Surrogate-model predictions

* Fe(111) (Im-3m)/W(110) (Im-3m) stack: ML-estimated r2SCAN+rVV10 ideal work of separation 4.74 J/m2
* Fm-3m Cu(110) on P42/mnm Ti2N(111): ML-estimated r2SCAN+rVV10 ideal work of separation 3.24 J/m2